Properties predicted by machine learning for real and hypothetical materials

Formula & Symmetry & Case & Theory & Remark & Result \\
\hline
Hf7SiO16 & Pmmm, orthorhombic & - & ML-r2SCAN & - & bulk modulus K 222 GPa \\
Ga3Te2AsS & C2/c, monoclinic & neutral vacancy on the arsenic sublattice, As-rich conditions & ML-r2SCAN+rVV10 & - & energy of formation 3.12 eV \\
In0.5Al0.5As/In0.625Al0.375As0.75Sb0.25 on InP(001) & - & - & ML-HSE06+SOC & this method failed a lab check & valence-band offset (In0.5Al0.5As minus In0.625Al0.375As0.75Sb0.25) -0.49 eV \\
interface between Sn(100) and CaF2(110) (fluorite type) & - & - & ML-r2SCAN+rVV10 with HSE06 band edges & - & ΦBn 4.35 eV \\
Ba2AlAs2 & Cmc2_1, orthorhombic & - & ML-r2SCAN+rVV10 & - & plasma frequency ωp 2.02 eV \\
HfTaMoO6 & P-31c, trigonal & neutral vacancy on the oxygen sublattice, O-rich conditions & ML-r2SCAN+U & - & energy of formation 6.37 eV \\
GaAs/In0.0625Al0.9375As0.125P0.875 on GaAs(001) & - & - & ML-HSE06+SOC & this method failed a lab check & conduction-band offset (In0.0625Al0.9375As0.125P0.875 minus GaAs) -0.22 eV \\
KTlIn2I4 & P2/m, monoclinic & - & ML-r2SCAN+rVV10 & - & effective mass of a hole (m*h) 0.38 m0 \\